Crystal	Method	Remark	Formation energy [eV per atom]
amorphous Se₀.₈₁Mg₀.₁₆S₀.₀₃	ML-r²SCAN+rVV10	a learned potential made the glass	-0.24
amorphous In45Ga40Sn15 oxide	ML-r²SCAN+rVV10	a learned potential made the glass	-1.86
amorphous Ta₀.₃₈La₀.₃₆Y₀.₁₇Si₀.₀₉O₁.₉₃	ML-r²SCAN+rVV10	a learned potential made the glass	-3.48
amorphous W₀.₇₇Si₀.₁₁Ta₀.₁P₀.₀₂	ML-r2SCAN	a learned potential made the glass	0.25
amorphous lanthanum boron oxynitride (La₀.₇B₀.₃O₁.₀₇₂N₀.₂₈₅)	ML-r²SCAN+rVV10	a learned potential made the glass	-3.02
amorphous Mo64Ta19Zr10Al7 oxide	ML-r²SCAN+rVV10	a learned potential made the glass	-2.59
amorphous Mg86Si9Hf5 oxide	ML-r²SCAN+rVV10	a learned potential made the glass	-2.97
amorphous Si58B36P6 oxide	ML-r²SCAN+rVV10	a learned potential made the glass	-2.78
amorphous Ge₀.₄₁Ti₀.₃₄Si₀.₂₅Ox	ML-r²SCAN+rVV10	a learned potential made the glass	-2.54
amorphous Si77Al14Ni9 oxynitride with 55% N	ML-r²SCAN+rVV10	a learned potential made the glass	-1.82
amorphous Ge₀.₄₆Se₀.₂₂S₀.₁₇Te₀.₁₅	ML-r²SCAN+rVV10	a learned potential made the glass	-0.09
amorphous N₀.₆P₀.₂₈Ca₀.₁₂	ML-r2SCAN	a learned potential made the glass	-1.18